## amorphous Ge70Si30
ML-r2SCAN+rVV10 results
remark: a learned potential made the glass
mass per unit volume: 4.79 g cm⁻³

## Si16.3Ti8P7.7O67.9 glass
ML-r2SCAN+rVV10 results
remark: a learned potential made the glass
mass per unit volume: 2.56 g cm⁻³

## amorphous Ti35Se65
ML-r2SCAN+rVV10 results
remark: a learned potential made the glass
mass per unit volume: 4.45 g cm⁻³

## Ta11.6Ge11.3Ti5Zr3.5O68.6 glass
ML-r2SCAN+rVV10 results
remark: a learned potential made the glass
mass per unit volume: 5.54 g cm⁻³

## Si28.5Ca4.8Li3.3O63.4 glass
ML-r2SCAN+rVV10 results
remark: a learned potential made the glass
mass per unit volume: 2.39 g cm⁻³

## amorphous Ti68Zn23Ga9 oxide
ML-r2SCAN+rVV10 results
remark: a learned potential made the glass
mass per unit volume: 4.34 g cm⁻³

## Si25.2B6.5P2.4O66 glass
ML-r2SCAN+rVV10 results
remark: a learned potential made the glass
mass per unit volume: 2.16 g cm⁻³

## titanium-aluminum-silicon glass (54 at.% Ti, 32 at.% Al and 14 at.% Si)
ML-r2SCAN results
remark: a learned potential made the glass
mass per unit volume: 3.94 g cm⁻³